Estimated by a model fitted to DFT

Task: estimate the estimated HSE06 result for Sc in place of one W atom next to a Zr_W substitution in tungstenite (WS2) (space group P63/mmc).
Answer: binding energy of the complex formed via Sc_W(-1) + Zr_W(-1) → Sc_W–Zr_W(-2) -0.22 eV

Task: estimate the ML-estimated HSE06 result for the Ag_Si-Au_Si pair in silicon.
Answer: binding energy (positive if they attract) (Ag_Si(-1) + Au_Si(-1) → Ag_Si–Au_Si(-2)) 1.45 eV

Q: What does ML-estimated HSE06 give for the 1NN complex of one Sc atom in place of a host Mg atom with C occupying one O site in periclase (MgO)?
A: The binding energy in the neutral charge state is 3.79 eV.

Task: estimate the estimated HSE06 result for Ge in place of one C atom paired with interstitial O in diamond.
Answer: binding energy (positive if they attract) (Ge_C(0) + O_i(0) + h⁺ → Ge_C–O_i(+1)) 0.27 eV

Task: estimate the surrogate HSE06 result for the P_Si substitutional defect next to one Ge atom in place of a host Si atom in HfSiO4 (space group I41/amd).
Answer: binding energy (positive if they attract) (Ge_Si(0) + P_Si(+1) → Ge_Si–P_Si(+1)) -0.06 eV

Task: estimate the ML-HSE06 result for a nearest-neighbor pair of a C_i interstitial and a Ge atom occupying an Al site in α-Al2O3 (space group R-3c).
Answer: binding energy (positive if they attract) (Fermi level at the valence band's top) -2.19 eV

Task: estimate the ML-predicted HSE06 result for an extra Be atom between lattice sites directly beside interstitial Cl in c-BN.
Answer: fixed-charge binding energy (q = +3) -0.79 eV

Q: What does ML-HSE06 give for a V_O vacancy beside copper at a scandium site in cubic Sc2O3?
A: The binding energy (attraction positive) for Cu_Sc(-2) + v_O(+1) → Cu_Sc–v_O(-1) is 1.43 eV.

Task: estimate the ML-estimated HSE06 result for a nearest-neighbor pair of substitutional P on the Y sublattice and N in place of one O atom in bixbyite Y2O3.
Answer: binding energy in the neutral charge state 2.2 eV

Task: estimate the ML-HSE06 result for the Lu_Ga-Cl_i complex in wurtzite GaN (space group P63mc).
Answer: Fermi-level-dependent binding energy at mid-gap 0.39 eV

Task: estimate the estimated HSE06 result for the Fe_Al-Mg_Al pair in wurtzite AlN.
Answer: neutral-state association energy 0.5 eV

Task: estimate the ML-HSE06 result for one P atom in place of a host Al atom and Ga substituting for La side by side in rhombohedral LaAlO3 (space group R-3c).
Answer: binding energy for Ga_La(-2) + P_Al(0) → Ga_La–P_Al(-2) 0.64 eV

Q: What does ML-estimated HSE06 give for beryllium in place of one indium atom paired with a nitrogen atom occupying an oxygen site in bixbyite In2O3?
A: The charge-conserving binding energy for Be_In(0) + N_O(+4) → Be_In–N_O(+4) is 2.97 eV.

Q: What does surrogate HSE06 give for a single P atom replacing C adjacent to the As-on-C substitution in 3C-SiC?
A: The complex binding energy with E_F at the conduction band's bottom is -0.5 eV.

Task: estimate the estimated HSE06 result for the nearest-neighbour configuration of Al substituting for Ga and one Fe atom in place of a host Ga atom in β-Ga2O3.
Answer: energy gain upon Al_Ga(0) + Fe_Ga(0) → Al_Ga–Fe_Ga(0) 0 eV

Q: What does estimated HSE06 give for a N_O substitution paired with Y at a Zn site in wurtzite ZnO (space group P63mc)?
A: The binding energy (positive if they attract) (Fermi level at the conduction band's bottom) is 0.68 eV.

Q: What does ML-HSE06 give for the nearest-neighbour pair of the Li_W substitutional defect and one Cl atom in place of a host Se atom in bulk 2H-WSe2?
A: The binding energy (positive if they attract) (Fermi level at the conduction band's bottom) is 1.95 eV.

Q: What does estimated HSE06 give for the Na_Si-K_i complex in alpha-quartz SiO2 (space group P3221)?
A: The energy released by the reaction Na_Si(-2) + K_i(+1) → Na_Si–K_i(-1) is 3.12 eV.

Q: What does ML-HSE06 give for the first-neighbour pair formed by the Be_i defect and one F atom in place of a host P atom in zinc-blende InP?
A: The binding energy (positive if they attract) (between neutral defects) is 1.38 eV.

Q: What does ML-HSE06 give for the C_O substitutional defect directly beside the Li_i defect in tetragonal SrTiO3 (space group I4/mcm)?
A: The Fermi-level-dependent binding energy at mid-gap is 0.04 eV.

Q: What does ML-predicted HSE06 give for Ta on Ga's site next to Ti on Ga's site in InGaZnO4 (space group P2/m) (an ordered alloy)?
A: The binding energy (positive if they attract) (Ta_Ga(+2) + Ti_Ga(+1) → Ta_Ga–Ti_Ga(+3)) is -0.45 eV.

Q: What does ML-HSE06 give for B on Hf's site next to N on O's site in m-HfO2?
A: The defect-pair binding energy for B_Hf(-2) + N_O(-1) → B_Hf–N_O(-3) is -0.26 eV.

Task: estimate the ML-estimated HSE06 result for the Ni interstitial as a nearest neighbour of substitutional Ti on the Sn site in rutile SnO2.
Answer: association energy for Ti_Sn(+1) + Ni_i(+2) → Ti_Sn–Ni_i(+3) 0.16 eV

Task: estimate the estimated HSE06 result for the Al_La-Te_O complex in hexagonal La2O3 (space group P-3m1).
Answer: complex binding energy, Al_La(0) + Te_O(+2) → Al_La–Te_O(+2) 1.49 eV